## Re(SO4)2 in C2/c
ML-r²SCAN+rVV10 results
heat of formation: -1.3 eV atom⁻¹

## Cs3IrOs3Pt2O18 in P-6m2
ML-r2SCAN results
heat of formation: -1.1 eV atom⁻¹